Predictions of a model fitted to DFT

Q: What does ML-r²SCAN+rVV10 give for amorphous S54Sb40Si6 (remark: a learned potential made the glass)?
A: The Young's modulus is 19.4 GPa.

Task: estimate the ML-r²SCAN+rVV10 result for amorphous HfZrScOxNy (Hf:Zr:Sc = 58:30:12, O:N = 86:14) (remark: a learned potential made the glass).
Answer: Young's modulus 150 GPa

Task: estimate the ML-r²SCAN+rVV10 result for amorphous Se60Bi32Ti8 oxide (remark: a learned potential made the glass).
Answer: Young's modulus 42.1 GPa

Q: What does ML-r²SCAN+rVV10 give for amorphous Ga27Se34Ti39 (remark: a learned potential made the glass)?
A: The Young's modulus is 78 GPa.

Task: estimate the ML-DFT (r2SCAN) result for amorphous Mo75Zr18C7 (remark: a learned potential made the glass; the modulus is about 15% above a fully relaxed glass's).
Answer: Young's modulus 140 GPa

Task: estimate the ML-DFT (r2SCAN) result for amorphous B23Fe46Y31 (remark: a learned potential made the glass; the modulus is about 15% above a fully relaxed glass's).
Answer: Young's modulus 80 GPa

Task: estimate the ML-r²SCAN+rVV10 result for amorphous B0.46Na0.3Si0.24O1.32 (remark: a learned potential made the glass).
Answer: Young's modulus 38.7 GPa

Q: What does ML-r²SCAN+rVV10 give for amorphous Ge31In32S37 (remark: a learned potential made the glass)?
A: The Young's modulus is 48.1 GPa.

Task: estimate the ML-r²SCAN+rVV10 result for amorphous Si81W19 oxide (remark: a learned potential made the glass).
Answer: Young's modulus 55 GPa

Q: What does ML-r²SCAN+rVV10 give for amorphous Si0.76Li0.24O1.64 (remark: a learned potential made the glass)?
A: The Young's modulus is 66 GPa.

Task: estimate the ML-r²SCAN+rVV10 result for amorphous Si42Te58 (remark: a learned potential made the glass).
Answer: Young's modulus 21.8 GPa

Task: estimate the ML-r²SCAN+rVV10 result for amorphous In51Zn31Si18 oxide (remark: a learned potential made the glass).
Answer: Young's modulus 96 GPa

Task: estimate the ML-r²SCAN+rVV10 result for amorphous Sb9Si6Te71Se14 (remark: a learned potential made the glass).
Answer: Young's modulus 18.3 GPa

Task: estimate the ML-r²SCAN+rVV10 result for amorphous SrTaBOxNy (Sr:Ta:B = 80:12:8, O:N = 27:73) (remark: a learned potential made the glass).
Answer: Young's modulus 44.1 GPa

Q: What does ML-r²SCAN+rVV10 give for amorphous S6Se94 (remark: a learned potential made the glass)?
A: The Young's modulus is 11.2 GPa.

Q: What does ML-r²SCAN+rVV10 give for amorphous Ta0.65Zr0.29Al0.06O2.295 (remark: a learned potential made the glass)?
A: The Young's modulus is 103 GPa.